- Cd4OS3 in Pmn21, F on S's site: an ML model of the study of a defect (r²SCAN, against HSE06's band edges) (remark: further charges may be stable) defect's formation energy in mid-gap, under the growth that favours it -0.18 eV
- LaPtPO in P63/mmc: ML-r²SCAN+rVV10 predicted band gap 0.00 eV
- Bi2SiTeO8 in P-1: ML-r²SCAN+rVV10 shear modulus 74 GPa
- AgInBi in F-43m, (110) surface: ML-r2SCAN surface energy 0.37 J/m2